Machine-learning estimates for real and hypothetical materials:

Formula & Functional & Remark & Work of separation [J/m²] \\
\hline
film of Pnma SrHfO₃(010) on R3̄m KNdTe₂(101̄1) & ML-r²SCAN+rVV10 & this method failed a lab check & 0.77 \\
film of I4₁/amd BaCu₂O₂(001) on Fd3̄m CoAl₂O₄(100) & ML-r²SCAN+rVV10 & this method failed a lab check & 2.09 \\
film of Pm3̄m Pd₃Sn(111) on R3̄m RbNdS₂(101̄4) & ML-r²SCAN+rVV10 & this method failed a lab check & 0.95 \\
film of I4/mmm In(110) on P4/nmm BaHBr(001) & ML-r²SCAN+rVV10 & this method failed a lab check & 0.28 \\
I4/mmm Ca4Bi2O(001) on I-42d CuInSe2(110) & ML-r²SCAN+rVV10 & this method failed a lab check & 0.63 \\
film of I4̄2d ZnSiAs₂(100) on Pnma SnSe(100), lattice match 2 & ML-r²SCAN+rVV10 & this method failed a lab check & 0.37 \\
film of R3̄c TeO₃(011̄2) on P6₃/mcm Ti₅Si₃(0001) & ML-r²SCAN+rVV10 & this method failed a lab check & 6.41 \\
Ibam SiSe2(110) on Pm-3m MgAg(110) & ML-r²SCAN+rVV10 & this method failed a lab check & 0.40 \\
film of P6₃/mmc Ti(0001) on P4̄2₁m BaTe₃(001) & ML-r²SCAN+rVV10 & this method failed a lab check & 2.90 \\
film of R3̄m SnSb₂Te₄(0001) on P4̄m2 AlInP₂(100) [zincblende (110)] & ML-r²SCAN+rVV10 & this method failed a lab check & 0.31 \\
film of R3̄m B₁₃C₂(0001) on Pm3̄m LaPd₃(111) & ML-r²SCAN+rVV10 & this method failed a lab check & 3.46 \\
film of Pm3̄n V₃Sn(100) on Pm3̄m TaIr₃(100) & ML-r²SCAN+rVV10 & this method failed a lab check & 5.57 \\
film of I4/mmm K₂HgO₂(001) on I4mm Pb₂ZrTiO₆(110) [perovskite (100)] & ML-r²SCAN+rVV10 & this method failed a lab check & 1.38 \\
Pnma Li3PO4(110) on Pnnm RuSb2(101) & ML-r²SCAN+rVV10 & this method failed a lab check & 0.50 \\
film of P2₁/m PbTi₃O₇(001) on R3̄m BaGeF₆(112̄0) & ML-r²SCAN+rVV10 & this method failed a lab check & 0.55 \\
Pnnm OsSb2(010) on Fd-3m La2Zr2O7(110) & ML-r²SCAN+rVV10 & this method failed a lab check & 0.50 \\
film of P6₃/mmc Ti(0001) on I4₁/a BaAu₂O₄(112) & ML-r²SCAN+rVV10 & this method failed a lab check & 6.91 \\
Fm-3m Mg2Sn(111) on Fm-3m SrO(100) & ML-r²SCAN+rVV10 & this method failed a lab check & 0.83 \\
film of Fm3̄m KF(100) on P3̄m1 SrMg₂Bi₂(0001) & ML-r²SCAN+rVV10 & this method failed a lab check & 0.55 \\
film of P2₁ HfZrO₄(102̄) [ferroelectric hafnia (210)] on P3₂21 SiO₂(101̄0) & ML-r²SCAN+rVV10 & this method failed a lab check & 3.35 \\
R-3m Al4C3(0001) on C2/c Y2GeO5(10-1) & ML-r²SCAN+rVV10 & this method failed a lab check & 0.98 \\
Cmcm YSi(001) on Pm-3m Ba3SnO(100) & ML-r²SCAN+rVV10 & this method failed a lab check & 1.31 \\
I-42m Ag2BaGeS4(100) on P42/mcm AgTaF6(001) & ML-r²SCAN+rVV10 & this method failed a lab check & 0.54 \\
Pm-3m SrTl(110) on Pm-3m Mg3NF3(100) & ML-r²SCAN+rVV10 & this method failed a lab check & 0.64 \\
film of P6₃/mmc TlInS₂(0001) on I4/mmm Ba₂ZnP₂(001) & ML-r²SCAN+rVV10 & this method failed a lab check & 0.48 \\
P213 PdGa(110) on P21/c SrNb2O6(010) & ML-r²SCAN+rVV10 & this method failed a lab check & 0.88 \\
film of P4/mmm FePt(101) on I4̄2d AgGaSe₂(110) & ML-r²SCAN+rVV10 & this method failed a lab check & 1.70 \\
film of P4₂/mnm TiO₂(100) on P6₃/mmc Ta₂GaC(0001) & ML-r²SCAN+rVV10 & this method failed a lab check & 2.88 \\
film of P4̄3m Cu₃TaS₄(110) on Fd3̄m Ge(100) & ML-r²SCAN+rVV10 & this method failed a lab check & 0.88 \\
film of C2/c Pd₅B₂(100) on F4̄3m CdS(111)B, lattice match 3 & ML-r²SCAN+rVV10 & this method failed a lab check & 1.82 \\
R-3 CaPdF6(11-20) on P-4m2 InGaSb2(001) [zincblende (100)] & ML-r²SCAN+rVV10 & this method failed a lab check & 2.17 \\
film of P6₃/mmc Cr₂AlC(0001) on Pm3̄m NbRh₃(111) & ML-r²SCAN+rVV10 & this method failed a lab check & 5.69 \\